## film of Ru3Cr on amorphous Al2O3, with 2 O/nm² at the interface
ML-DFT-r2SCAN results
remark: a learned potential made the glass; this method failed a lab check
effective metal work function: 4.63 eV

## largely disordered BeIr on amorphous HfO2
ML-DFT-r2SCAN results
remark: a learned potential made the glass; this method failed a lab check
effective metal work function: 4.34 eV

## Ba3Zr on amorphous Al2O3
ML-DFT-r2SCAN results
remark: a learned potential made the glass; this method failed a lab check
effective metal work function: 3.27 eV

## film of crystalline Zr3SrC4 on amorphous ZrO2
ML-DFT-r2SCAN results
remark: a learned potential made the glass; this method failed a lab check
effective metal work function: 3.56 eV